Predictions of a model fitted to DFT for real and hypothetical materials

formula & method & remark & result \\
\hline
β-Al1.25In0.5Ga0.25O3/β-Al0.25In0.25Ga1.5O3 on β-Ga2O3(−201) & an ML model of a dielectric-dependent hybrid+SOC & this method failed a lab check & valence band step from β-Al$_{0.25}$In$_{0.25}$Ga$_{1.5}$O$_{3}$ to β-Al$_{1.25}$In$_{0.5}$Ga$_{0.25}$O$_{3}$ -0.03 eV \\
junction between β-Al$_{0.75}$Ga$_{1.25}$O$_{3}$ and β-Sc$_{2}$O$_{3}$ (substrate: β-Al$_{1.5}$In$_{0.5}$O$_{3}$($\bar{2}$01)) & an ML model of a dielectric-dependent hybrid+SOC & this method failed a lab check & valence band step from β-Sc$_{2}$O$_{3}$ to β-Al$_{0.75}$Ga$_{1.25}$O$_{3}$ -0.15 eV \\
junction between β-Al$_{0.75}$Ga$_{1.25}$O$_{3}$ and β-Al$_{0.75}$In$_{0.5}$Ga$_{0.75}$O$_{3}$ (substrate: β-Al$_{0.5}$Ga$_{1.5}$O$_{3}$(001)) & an ML model of a dielectric-dependent hybrid+SOC & this method failed a lab check & valence band step from β-Al$_{0.75}$In$_{0.5}$Ga$_{0.75}$O$_{3}$ to β-Al$_{0.75}$Ga$_{1.25}$O$_{3}$ -0.25 eV \\
junction between Ba$_{0.5}$Ca$_{0.5}$Sn$_{0.5}$Ti$_{0.5}$O$_{3}$ and SrHfO$_{3}$ (substrate: LaInO$_{3}$(001)) & an ML model of a dielectric-dependent hybrid+SOC & this method failed a lab check & valence band step from SrHfO$_{3}$ to Ba$_{0.5}$Ca$_{0.5}$Sn$_{0.5}$Ti$_{0.5}$O$_{3}$ 0.23 eV \\
junction between β-Al$_{0.5}$In$_{0.5}$GaO$_{3}$ and β-AlIn$_{0.5}$Ga$_{0.5}$O$_{3}$ (substrate: β-Ga$_{2}$O$_{3}$(010)) & an ML model of a dielectric-dependent hybrid+SOC & this method failed a lab check & valence band step from β-AlIn$_{0.5}$Ga$_{0.5}$O$_{3}$ to β-Al$_{0.5}$In$_{0.5}$GaO$_{3}$ 0.26 eV \\
junction between CaZr$_{0.5}$Hf$_{0.5}$O$_{3}$ and K$_{0.5}$Na$_{0.5}$SbO$_{3}$ (substrate: BaTi$_{0.25}$Ge$_{0.75}$O$_{3}$(001)) & an ML model of a dielectric-dependent hybrid+SOC & this method failed a lab check & valence band step from K$_{0.5}$Na$_{0.5}$SbO$_{3}$ to CaZr$_{0.5}$Hf$_{0.5}$O$_{3}$ 0.27 eV \\
β-Al1.25Y0.5Ga0.25O3/β-AlIn0.5Ga0.5O3 on β-Al0.75Ga1.25O3(−201) & an ML model of a dielectric-dependent hybrid+SOC & this method failed a lab check & valence band step from β-AlIn$_{0.5}$Ga$_{0.5}$O$_{3}$ to β-Al$_{1.25}$Y$_{0.5}$Ga$_{0.25}$O$_{3}$ -0.54 eV \\
junction between Ba$_{0.5}$Sr$_{0.5}$HfO$_{3}$ and PbZrO$_{3}$ (substrate: Ba$_{0.5}$Sr$_{0.5}$Hf$_{0.75}$Ti$_{0.25}$O$_{3}$(001)) & an ML model of a dielectric-dependent hybrid+SOC & this method failed a lab check & valence band step from PbZrO$_{3}$ to Ba$_{0.5}$Sr$_{0.5}$HfO$_{3}$ -1.24 eV \\
junction between SrTiO$_{3}$ and PbZr$_{0.75}$Sn$_{0.25}$O$_{3}$ (substrate: Sr$_{0.5}$Pb$_{0.5}$SnO$_{3}$(001)) & an ML model of a dielectric-dependent hybrid+SOC & this method failed a lab check & valence band step from PbZr$_{0.75}$Sn$_{0.25}$O$_{3}$ to SrTiO$_{3}$ -0.36 eV \\
junction between β-AlGaO$_{3}$ and β-Al$_{1.5}$In$_{0.25}$Ga$_{0.25}$O$_{3}$ (substrate: β-Al$_{1.25}$In$_{0.5}$Ga$_{0.25}$O$_{3}$($\bar{2}$01)) & an ML model of a dielectric-dependent hybrid+SOC & this method failed a lab check & valence band step from β-Al$_{1.5}$In$_{0.25}$Ga$_{0.25}$O$_{3}$ to β-AlGaO$_{3}$ 0.04 eV \\
SrZrO3/BiAl0.5Lu0.5O3 (substrate: SrTiO3(001)) & an ML model of a dielectric-dependent hybrid+SOC & this method failed a lab check & valence band step from BiAl$_{0.5}$Lu$_{0.5}$O$_{3}$ to SrZrO$_{3}$ -1.01 eV \\
junction between LaAl$_{0.5}$Sc$_{0.5}$O$_{3}$ and YScO$_{3}$ (substrate: SrSn$_{0.75}$Ti$_{0.25}$O$_{3}$(001)) & an ML model of a dielectric-dependent hybrid+SOC & this method failed a lab check & valence band step from YScO$_{3}$ to LaAl$_{0.5}$Sc$_{0.5}$O$_{3}$ -0.08 eV \\
junction between Ba$_{0.5}$Pb$_{0.5}$Hf$_{0.5}$Ti$_{0.5}$O$_{3}$ and Ba$_{0.5}$Pb$_{0.5}$Hf$_{0.75}$Ge$_{0.25}$O$_{3}$ (substrate: PrScO$_{3}$(001)) & an ML model of a dielectric-dependent hybrid+SOC & this method failed a lab check & valence band step from Ba$_{0.5}$Pb$_{0.5}$Hf$_{0.75}$Ge$_{0.25}$O$_{3}$ to Ba$_{0.5}$Pb$_{0.5}$Hf$_{0.5}$Ti$_{0.5}$O$_{3}$ 0.13 eV \\
junction between K$_{0.5}$Ag$_{0.5}$NbO$_{3}$ and SrZr$_{0.25}$Sn$_{0.75}$O$_{3}$ (substrate: LaScO$_{3}$(001)) & an ML model of a dielectric-dependent hybrid+SOC & this method failed a lab check & valence band step from SrZr$_{0.25}$Sn$_{0.75}$O$_{3}$ to K$_{0.5}$Ag$_{0.5}$NbO$_{3}$ 0.96 eV \\
junction between PbTi$_{0.25}$Ge$_{0.75}$O$_{3}$ and LaGaO$_{3}$ (substrate: La$_{0.5}$Bi$_{0.5}$AlO$_{3}$(001)) & an ML model of a dielectric-dependent hybrid+SOC & this method failed a lab check & valence band step from LaGaO$_{3}$ to PbTi$_{0.25}$Ge$_{0.75}$O$_{3}$ 1.11 eV \\
K0.5Na0.5Ta0.25Nb0.75O3/LaAl0.25Sc0.75O3 on SrHfO3(001) & an ML model of a dielectric-dependent hybrid+SOC & this method failed a lab check & valence band step from LaAl$_{0.25}$Sc$_{0.75}$O$_{3}$ to K$_{0.5}$Na$_{0.5}$Ta$_{0.25}$Nb$_{0.75}$O$_{3}$ 0.28 eV \\
junction between BaZr$_{0.75}$Hf$_{0.25}$O$_{3}$ and SrZrO$_{3}$ (substrate: PbHfO$_{3}$(001)) & an ML model of a dielectric-dependent hybrid+SOC & this method failed a lab check & valence band step from SrZrO$_{3}$ to BaZr$_{0.75}$Hf$_{0.25}$O$_{3}$ 0.11 eV \\
SrZr0.25Ge0.75O3/LaScO3 on YGa0.25Lu0.75O3(001) & an ML model of a dielectric-dependent hybrid+SOC & this method failed a lab check & valence band step from LaScO$_{3}$ to SrZr$_{0.25}$Ge$_{0.75}$O$_{3}$ -0.05 eV \\
junction between Y$_{0.5}$Bi$_{0.5}$ScO$_{3}$ and PbHfO$_{3}$ (substrate: PbSnO$_{3}$(001)) & an ML model of a dielectric-dependent hybrid+SOC & this method failed a lab check & valence band step from PbHfO$_{3}$ to Y$_{0.5}$Bi$_{0.5}$ScO$_{3}$ -0.09 eV \\
LaSc0.75In0.25O3/La0.5Bi0.5ScO3 on La0.5Bi0.5InO3(001) & an ML model of a dielectric-dependent hybrid+SOC & this method failed a lab check & valence band step from La$_{0.5}$Bi$_{0.5}$ScO$_{3}$ to LaSc$_{0.75}$In$_{0.25}$O$_{3}$ -0.62 eV \\
junction between LaScO$_{3}$ and SrHf$_{0.75}$Sn$_{0.25}$O$_{3}$ (substrate: KNbO$_{3}$(001)) & an ML model of a dielectric-dependent hybrid+SOC & this method failed a lab check & valence band step from SrHf$_{0.75}$Sn$_{0.25}$O$_{3}$ to LaScO$_{3}$ 0.64 eV \\
junction between NaTaO$_{3}$ and LaGa$_{0.25}$Sc$_{0.75}$O$_{3}$ (substrate: SrTiO$_{3}$(001)) & an ML model of a dielectric-dependent hybrid+SOC & this method failed a lab check & valence band step from LaGa$_{0.25}$Sc$_{0.75}$O$_{3}$ to NaTaO$_{3}$ -0.33 eV \\
junction between Sr$_{0.5}$Pb$_{0.5}$Zr$_{0.25}$Hf$_{0.75}$O$_{3}$ and NaSbO$_{3}$ (substrate: PrScO$_{3}$(001)) & an ML model of a dielectric-dependent hybrid+SOC & this method failed a lab check & valence band step from NaSbO$_{3}$ to Sr$_{0.5}$Pb$_{0.5}$Zr$_{0.25}$Hf$_{0.75}$O$_{3}$ 1.38 eV \\
junction between β-Al$_{1.25}$In$_{0.25}$Ga$_{0.5}$O$_{3}$ and β-Al$_{0.75}$Ga$_{1.25}$O$_{3}$ (substrate: β-Ga$_{2}$O$_{3}$(001)) & an ML model of a dielectric-dependent hybrid+SOC & this method failed a lab check & valence band step from β-Al$_{0.75}$Ga$_{1.25}$O$_{3}$ to β-Al$_{1.25}$In$_{0.25}$Ga$_{0.5}$O$_{3}$ -0.16 eV \\
BiScO3/Ba0.5Sr0.5Zr0.25Hf0.75O3 on BaTiO3(001) & an ML model of a dielectric-dependent hybrid+SOC & this method failed a lab check & valence band step from Ba$_{0.5}$Sr$_{0.5}$Zr$_{0.25}$Hf$_{0.75}$O$_{3}$ to BiScO$_{3}$ 1.30 eV \\
junction between KNbO$_{3}$ and Ba$_{0.5}$Sr$_{0.5}$TiO$_{3}$ (substrate: CaZrO$_{3}$(001)) & an ML model of a dielectric-dependent hybrid+SOC & this method failed a lab check & valence band step from Ba$_{0.5}$Sr$_{0.5}$TiO$_{3}$ to KNbO$_{3}$ -0.14 eV \\
junction between NaSbO$_{3}$ and Ba$_{0.5}$Pb$_{0.5}$HfO$_{3}$ (substrate: CaSnO$_{3}$(001)) & an ML model of a dielectric-dependent hybrid+SOC & this method failed a lab check & valence band step from Ba$_{0.5}$Pb$_{0.5}$HfO$_{3}$ to NaSbO$_{3}$ -1.37 eV \\
K0.5Ag0.5NbO3/SrHf0.5Sn0.5O3 on PbTiO3(001) & an ML model of a dielectric-dependent hybrid+SOC & this method failed a lab check & valence band step from SrHf$_{0.5}$Sn$_{0.5}$O$_{3}$ to K$_{0.5}$Ag$_{0.5}$NbO$_{3}$ 1.05 eV \\
junction between β-Al$_{0.5}$In$_{0.25}$Ga$_{1.25}$O$_{3}$ and β-Al$_{0.75}$In$_{0.25}$GaO$_{3}$ (substrate: β-Al$_{1.25}$In$_{0.5}$Ga$_{0.25}$O$_{3}$($\bar{2}$01)) & an ML model of a dielectric-dependent hybrid+SOC & this method failed a lab check & valence band step from β-Al$_{0.75}$In$_{0.25}$GaO$_{3}$ to β-Al$_{0.5}$In$_{0.25}$Ga$_{1.25}$O$_{3}$ 0.11 eV \\
junction between Sr$_{0.5}$Pb$_{0.5}$SnO$_{3}$ and KTa$_{0.75}$Nb$_{0.25}$O$_{3}$ (substrate: KTa$_{0.75}$Nb$_{0.25}$O$_{3}$(001)) & an ML model of a dielectric-dependent hybrid+SOC & this method failed a lab check & valence band step from KTa$_{0.75}$Nb$_{0.25}$O$_{3}$ to Sr$_{0.5}$Pb$_{0.5}$SnO$_{3}$ 0.58 eV \\
La0.5Y0.5LuO3/NaTa0.75Nb0.25O3 on Na0.5Ag0.5SbO3(001) & an ML model of a dielectric-dependent hybrid+SOC & this method failed a lab check & valence band step from NaTa$_{0.75}$Nb$_{0.25}$O$_{3}$ to La$_{0.5}$Y$_{0.5}$LuO$_{3}$ 0.74 eV \\
junction between CaHf$_{0.5}$Ti$_{0.5}$O$_{3}$ and PbZr$_{0.25}$Ge$_{0.75}$O$_{3}$ (substrate: Ca$_{0.5}$Pb$_{0.5}$HfO$_{3}$(001)) & an ML model of a dielectric-dependent hybrid+SOC & this method failed a lab check & valence band step from PbZr$_{0.25}$Ge$_{0.75}$O$_{3}$ to CaHf$_{0.5}$Ti$_{0.5}$O$_{3}$ -0.97 eV \\